Ca5Mg4Mn6Co5F40 [Pmm2] | ML-hybrid DFT (HSE06) | estimated band gap with spin-orbit coupling 4.0 eV
Cs2Mg3Te4 [Ibam], temperature: 300 K | ML-DFT (r2SCAN) | frequency below which heat is carried (90%) 105 cm-1
SrCu2Ga2 [P6mm] | ML-DFT (r2SCAN) | colour CIELAB (L*) 82
YInTe2 [R3m] | ML-r2SCAN+rVV10 | Young's modulus 45 GPa
GdGe3N5 [P212121] | ML-DFT (r2SCAN) | largest longitudinal d 3 pC/N
zirconium nitride (100) [Fm-3m] on top of RbYS2(10-14) [R-3m] | ML-r2SCAN+rVV10 | shortest distance across 2.6 Å
Cu3Sr(OH)6Br2 [R-3m] | ML-DFT (r2SCAN) | hydrostatic bulk modulus 45 GPa
NaBe3Al2Cu3S8 [P-1] | ML-DFT (r2SCAN) | hole Frohlich coupling 1.8